{"formula": "CuRuO3", "sg": "P2_1/c", "xc": "ML-HSE06", "electronic permittivity": 11}
{"formula": "Cr2RuWO9", "sg": "Pmmm", "xc": "ML-r2SCAN", "predicted band gap [eV]": 0.0}
{"formula": "Hf12NiAg3", "sg": "Fmm2", "xc": "ML-r2SCAN", "shear modulus [GPa]": 46}
{"formula": "ZrCr2 contact to GaN(0001)", "xc": "ML-r2SCAN with HSE06 band edges", "remark": "this method failed a lab check", "electron barrier [eV]": 0.6}
{"formula": "indium tantalum yttrium oxide glass (In0.5Ta0.32Y0.18O1.82)", "xc": "ML-r2SCAN with HSE06's shift", "remark": "a learned potential made the glass; this method failed a lab check", "predicted Tauc gap [eV]": 3.9}
{"formula": "Dy3Co2Ge3", "sg": "Cmcm", "xc": "ML-r2SCAN", "energy of formation [eV per atom]": -0.7}
{"formula": "Pbca HfO2(010)/F-43m GaAs(111)A, fit 3", "xc": "ML-r2SCAN+rVV10 with HSE06 band edges", "valence offset (film less substrate) [eV]": -4.2}
{"formula": "interface of β-Ga1.75In0.25O3 with β-Ga0.5Al1.5O3, strained to β-Al0.5In0.25Ga1.25O3 (010)", "xc": "an ML model of a dielectric-dependent hybrid with spin–orbit coupling", "remark": "this method failed a lab check", "electron barrier from the first layer into the second [eV]": 1.7}
{"formula": "scandium bismuth titanium oxide glass (Sc0.45Bi0.41Ti0.14O1.57)", "xc": "ML-r2SCAN+rVV10", "remark": "a learned potential made the glass", "density [g/cm³]": 6.3}
{"formula": "film of Fd-3m YPt2(110) on I4/mmm In(101)", "xc": "ML-r2SCAN+rVV10", "remark": "this method failed a lab check", "work of separation [J/m²]": 2.4}
{"formula": "interface of Ga0.5In0.5P with Al0.75Ga0.25As0.625Sb0.375, strained to InP (001)", "xc": "ML-HSE06 with spin–orbit coupling", "remark": "this method failed a lab check", "electron barrier from the first layer into the second [eV]": 0.4}
{"formula": "NaZnAs", "sg": "Pbca", "xc": "ML-r2SCAN", "energy of formation [eV per atom]": -0.5}